According to ML-r2SCAN+rVV10, GaNbSi22O48 (C2) has a G of 38.1 GPa.

At the ML-DFT (PBEsol) level, SrThFe4B4 (I-42m) shows a G of 65 GPa.